At the ML-r²SCAN level, V_Zr⁰ in orthorhombic ZrCuP in Pnma (zirconium-rich environment) shows a unrelaxed formation energy of 3.1 eV.
At the ML-r²SCAN level, a neutral Nb vacancy in CaNb2Ag2Bi4 in P-6m2 (Nb-rich) shows a unrelaxed formation energy of 1.0 eV.
At the ML-r²SCAN level, a neutral F vacancy in BaNaZr2F11 in I41/a (F-rich) shows a unrelaxed formation energy of 6 eV.
According to ML-r²SCAN, V_Zn⁰ in tetragonal Sc2RhZn in P4/mmm (zinc-rich environment) has a unrelaxed formation energy of 1.5 eV.
At the ML-r²SCAN level, v_V⁰ in tetragonal HfV2Si2 in P4/mbm (vanadium-rich environment) shows a unrelaxed formation energy of 3.2 eV.
According to ML-r²SCAN, a neutral Lu vacancy in Lu3Co5O12 in Ia-3d (Lu-rich) has a unrelaxed formation energy of 14 eV.
According to ML-r²SCAN, V_Mn⁰ in monoclinic MnFeSi5 in Pm (manganese-rich environment) has a unrelaxed formation energy of 3.0 eV.
At the ML-r²SCAN level, a neutral O vacancy in SrSiO3 in P-1 (O-rich) shows a unrelaxed formation energy of 6 eV.
According to ML-r²SCAN, a neutral Cu vacancy in La2CuMnO5 in Cmc21 (Cu-rich) has a unrelaxed formation energy of 1.9 eV.
At the ML-r²SCAN level, a neutral O vacancy in TiHf7O16 in Immm (O-rich) shows a unrelaxed formation energy of 7 eV.
At the ML-r²SCAN level, V_Y⁰ in monoclinic Y2Ge2O7 in C2/m (yttrium-rich environment) shows a unrelaxed formation energy of 17 eV.
At the ML-r²SCAN level, V_In⁰ in orthorhombic Mg2InN in Cmcm (indium-rich environment) shows a unrelaxed formation energy of 1.1 eV.
According to ML-r²SCAN, V_N⁰ in cubic Ti8BN7 in Fm-3m (nitrogen-rich environment) has a unrelaxed formation energy of 3.3 eV.
According to ML-r²SCAN, a neutral Sr vacancy in Sr4MgRh in F-43m (Sr-rich) has a unrelaxed formation energy of 1.5 eV.
According to ML-r2SCAN+rVV10, a neutral Se vacancy in WMoSe4 in Cmm2 (Se-rich) has a unrelaxed formation energy of 3.3 eV.
At the ML-r²SCAN level, V_P⁰ in tetragonal TiRh5P in P4/mmm (phosphorus-rich environment) shows a unrelaxed formation energy of 4.4 eV.
At the ML-r²SCAN level, V_Ca⁰ in tetragonal CaSn2P2 in P42mc (calcium-rich environment) shows a unrelaxed formation energy of 4.2 eV.
At the ML-r²SCAN level, V_Zn⁰ in rhombohedral SrZn(SO4)2 in R-3 (zinc-rich environment) shows a unrelaxed formation energy of 8 eV.
According to ML-r²SCAN, a neutral Au vacancy in AgAu3Zn4 in R-3m (Au-rich) has a unrelaxed formation energy of 0.7 eV.
At the ML-r²SCAN level, V_Hf⁰ in cubic Hf3Co3C in Fd-3m (hafnium-rich environment) shows a unrelaxed formation energy of 4.4 eV.
According to ML-r²SCAN, a neutral O vacancy in BaNa2CuV2O8 in P-1 (O-rich) has a unrelaxed formation energy of 4.7 eV.
According to ML-r²SCAN, a neutral Mg vacancy in Mg14CdCaO16 in P4/mmm (Mg-rich) has a unrelaxed formation energy of 9 eV.
At the ML-r²SCAN level, V_Mg⁰ in wurtzite-stannite Cu2MgSiSe4 (magnesium-rich environment) shows a unrelaxed formation energy of 3.0 eV.
According to ML-r²SCAN, V_Mg⁰ in hexagonal Mg2RhP in P63/mmc (magnesium-rich environment) has a unrelaxed formation energy of 1.7 eV.